Estimates from a network trained on simulations.

When a Si vacancy in N₄Si₃ (P6₃/m, no. 176) is calculated with ML-HSE06 (remark: further charges may be stable), the charge-state transition level (-1/0) referenced to the VBM is 1.68 eV.

We ran ML-r2SCAN on Ca₃Co₄P₄ (I4̄3m, no. 217) and found that its shear modulus of elasticity is 75 GPa.

When Cl₆TlY₂ (P3̄1m, no. 162) is calculated with ML-HSE06, the estimated bandgap is 0.00 eV.

We ran ML-DD-RSH-CAM on an O vacancy in F₂O₃Ti₂ (Immm, no. 71) (remark: further charges may be stable) and found that its charge-state transition level (0/+1) referenced to the VBM is 4.98 eV.

We ran an ML model of a dielectric-dependent hybrid + spin-orbit coupling on β-AlIn0.25Ga0.75O3/β-Al0.75In0.5Ga0.75O3 on β-Al0.75Ga1.25O3(001) (remark: this method failed a lab check) and found that its electron barrier from the first layer into the second layer is -0.55 eV.

When the (011) surface of Sc3Ga (Pnma) is calculated with ML-r2SCAN+rVV10, the vacuum work function is 3.42 eV.

When amorphous Ta₂₂.₅Hf₅.₁Y₂.₄O₇₀ is calculated with ML-r2SCAN with HSE06's shift (remark: a learned potential made the glass; this method failed a lab check), the estimated Tauc gap is 4.74 eV.

When Al₄MgO₈Zn (P1̄, no. 2) is calculated with ML-r2SCAN (remark: without LO-TO splitting), the highest optical phonon frequency at Γ is 792 1/cm.

When Ti₃Ga on top of ZnSe (001) is calculated with ML-r2SCAN, the interfacial energy is 0.01 J m-2.

We ran ML-r2SCAN on GeLaPd₂Si (100) (I4mm, no. 107) and found that its vacuum work function is 3.93 eV.

We ran ML-r2SCAN on Al₆Cu₆Sc (121) (Immm, no. 71) and found that its E_surf is 1.63 J m-2.

We ran ML-r2SCAN on AlCsSe₂Te₇ (I4̄, no. 82) and found that its ε(0) is 26.9.

When NiGe on top of AlAs (001) is calculated with ML-r2SCAN, the interfacial energy is 1.23 J m-2.

We ran an ML model of the study of adsorption in HSE06+D4 (starting from r2SCAN's structures) on N₈Sc₃Y₅ (011̄2) (R3̄m, no. 166) and found that its hydrogen adsorption energy E_ads at the HSE06-D4 level is -0.62 eV.

We ran ML-r2SCAN on O₅Ta₂ (C222₁, no. 20) and found that its E_f is -3.07 eV per atom.

When VIr₃ on top of AlGaN₂ (0001̄) is calculated with ML-r2SCAN with HSE06 band edges (remark: this method failed a lab check), the Φ_Bn is 2.10 eV.